Surrogate-model predictions

| compound | theory | remark | work of separation [J/m²] |
|---|---|---|---|
| TiAl(101) on Si3N4(0001) (α-silicon nitride structure) | ML-predicted r²SCAN+rVV10 | this method failed its lab check | 2.88 |
| P4/mbm Mo<sub>3</sub>B<sub>2</sub>(110) on top of P4/nmm SrHBr(001) | ML-predicted r²SCAN+rVV10 | this method failed a lab check: work of separation | 0.63 |